A fitted model's guesses for possibly hypothetical materials.

AgPd12Pt16Au3 [P2/c] was studied in ML-DFT-r2SCAN, where its interband imaginary permittivity ε″ at 5 eV equals 4.6.
Within ML-DFT-r2SCAN, Y₂CrAg [P4/mmm] is found to have an interband imaginary permittivity ε″ at 5 eV of 5.4.
Mg₆Pt₅Zn [P3̄m1] was studied in ML-DFT-r2SCAN, where its interband imaginary permittivity ε″ at 5 eV equals 4.2.
Within ML-DFT-r2SCAN, La2Al2Ge3 [Cmcm] is found to have an interband imaginary permittivity ε″ at 5 eV of 9.
BaLa₄Y₃Se₈ [R3̄m] was studied in ML-r²SCAN+rVV10, where its interband imaginary permittivity ε″ at 5 eV equals 6.6.
Within ML-DFT-r2SCAN, YAgGa [C2/m] is found to have an interband imaginary permittivity ε″ at 5 eV of 8.0.
Within ML-DFT-r2SCAN, MoRh₂Al₈ [Immm] is found to have an interband imaginary permittivity ε″ at 5 eV of 15.
Within ML-DFT-r2SCAN, Au7Sb [Fm-3m] is found to have an interband imaginary permittivity ε″ at 5 eV of 5.4.